Surrogate-model predictions

rhombohedral perovskite lanthanum aluminium oxide, complex formed by a N interstitial and Se substituting for O by surrogate HSE06 (remark: shallow levels aren't counted) → transition level ε(+3/+2) measured from the VBM 1.42 eV